ML estimates for known or invented materials (not calculations)

| Compound | Symmetry | Case | Method | Remark | Result |
|---|---|---|---|---|---|
| hexagonal AlN(10-10)/rhombohedral NdAlO₃(10-14) heterostructure | - | - | ML-r2SCAN+rVV10 with HSE06 band edges | 4f levels left out | VBO (AlN relative to NdAlO₃) 1.61 eV |
| interface of β-Al₀.₂₅In₀.₅Ga₁.₂₅O₃ with β-(AlₓIn₁₋ₓ)₂O₃ (x = 0.75) on a (−201) β-Al₀.₅Ga₁.₅O₃ substrate | - | - | an ML model of a dielectric-dependent hybrid + spin-orbit coupling | this method failed a lab check | CBO (β-Al₁.₅In₀.₅O₃ relative to β-Al₀.₂₅In₀.₅Ga₁.₂₅O₃) 1.05 eV |
| magnesium zirconium carbide (MgZr₄C₃) | P6₃/mmc | - | ML-DFT-r2SCAN | - | ΔE_f -0.77 eV/atom |
| MgPtB2 | Pmma | - | ML-DFT-r2SCAN | - | predicted band-gap energy 0.00 eV |
| hafnium magnesium indium fluoride (Hf₃MgInF₉) | I-4m2 | - | ML-DFT-HSE06 | - | predicted band-gap energy 1.79 eV |
| copper zinc oxide (Cu₃Zn₄O₁₂) | Im-3 | (310)-oriented surface | ML-RPBE | - | hydrogen adsorption energy calculated with the RPBE functional -1.88 eV |
| amorphous B64Zr36 oxynitride with 43% N | - | - | ML-r2SCAN with HSE06's shift | a learned potential made the glass; this method failed a lab check | predicted band gap energy by the Tauc method 3.74 eV |
| orthorhombic CaB₂O₄(001)/orthorhombic Au₂O₃(010) heterostructure | - | - | ML-r2SCAN+rVV10 with HSE06 band edges | - | VBO (CaB₂O₄ relative to Au₂O₃) -0.86 eV |